A fitted model's guesses for materials that may not exist

## Ru2B3 deposited on AlN(0001)
ML-r2SCAN meta-GGA results
interface energy per unit area: 1.90 J m⁻²

## Ti3Ir on Si(001)
ML-r2SCAN meta-GGA results
interface energy per unit area: 0.10 J m⁻²

## TaGe2 deposited on BAs(001)
ML-r2SCAN meta-GGA results
interface energy per unit area: 1.32 J m⁻²

## YAu deposited on Ge(110)
ML-r2SCAN meta-GGA results
interface energy per unit area: -0.16 J m⁻²

## NbTe2 deposited on 3C-SiC(110)
ML-r2SCAN meta-GGA results
interface energy per unit area: 2.17 J m⁻²

## Ni5Ga3 on β-Ga2O3(-201)
ML-r2SCAN meta-GGA results
interface energy per unit area: 1.46 J m⁻²

## IrTe2 deposited on Si(110), with Er segregated at the interface
ML-r2SCAN meta-GGA results
interface energy per unit area: -0.12 J m⁻²

## TaPd2 on ZnS(110)
ML-r2SCAN meta-GGA results
interface energy per unit area: 1.09 J m⁻²

## HfSi deposited on InAlP2(001)
ML-r2SCAN meta-GGA results
interface energy per unit area: 0.60 J m⁻²

## VN deposited on CdZnTe2(001)
ML-r2SCAN meta-GGA results
interface energy per unit area: 0.72 J m⁻²

## Zr3Cu4Si2 deposited on diamond(110)
ML-r2SCAN meta-GGA results
interface energy per unit area: 3.43 J m⁻²

## MgEr deposited on Ge(001)
ML-r2SCAN meta-GGA results
interface energy per unit area: -1.67 J m⁻²

## La2Sb deposited on ZnSe(001)
ML-r2SCAN meta-GGA results
interface energy per unit area: -2.03 J m⁻²

## HfSi2 on InP(001)
ML-r2SCAN meta-GGA results
interface energy per unit area: -0.05 J m⁻²

## TaSi2 deposited on H-terminated diamond(110)
ML-r2SCAN meta-GGA results
interface energy per unit area: 1.40 J m⁻²

## TaSn2 deposited on InGaP2(110)
ML-r2SCAN meta-GGA results
interface energy per unit area: 0.81 J m⁻²

## Sr5Si3 deposited on Ge(111)
ML-r2SCAN meta-GGA results
interface energy per unit area: -0.23 J m⁻²

## TiNi on Si(111), with segregated Zn
ML-r2SCAN meta-GGA results
interface energy per unit area: -0.12 J m⁻²

## PdCu deposited on 4H-SiC(0001)
ML-r2SCAN meta-GGA results
interface energy per unit area: 0.86 J m⁻²

## Ti deposited on c-BN(110)
ML-r2SCAN meta-GGA results
interface energy per unit area: 0.87 J m⁻²

## Hf3Si2 deposited on ZnO(000-1)
ML-r2SCAN meta-GGA results
interface energy per unit area: -3.36 J m⁻²

## Co deposited on H-terminated diamond(110)
ML-r2SCAN meta-GGA results
interface energy per unit area: 2.15 J m⁻²

## Lu3Si5 deposited on diamond(110)
ML-r2SCAN meta-GGA results
interface energy per unit area: 3.57 J m⁻²

## Ni2P deposited on Ge(110)
ML-r2SCAN meta-GGA results
interface energy per unit area: 0.78 J m⁻²

## HfSi deposited on β-Ga2O3(100)
ML-r2SCAN meta-GGA results
interface energy per unit area: -1.94 J m⁻²

## Mo2C deposited on GaSb(001)
ML-r2SCAN meta-GGA results
interface energy per unit area: 1.56 J m⁻²

## WC deposited on O-terminated diamond(111)
ML-r2SCAN meta-GGA results
interface energy per unit area: -2.44 J m⁻²

## ScNi2Ga deposited on AlGaN2(10-10)
ML-r2SCAN meta-GGA results
interface energy per unit area: 0.29 J m⁻²

## W5Si3 deposited on GaP(001)
ML-r2SCAN meta-GGA results
interface energy per unit area: 1.46 J m⁻²

## MoSi2 deposited on AlAs(001)
ML-r2SCAN meta-GGA results
interface energy per unit area: 2.14 J m⁻²

## Zr5Te4 deposited on AlGaN2(000-1)
ML-r2SCAN meta-GGA results
interface energy per unit area: 0.65 J m⁻²

## Hf2Ni deposited on AlSb(001)
ML-r2SCAN meta-GGA results
interface energy per unit area: 0.40 J m⁻²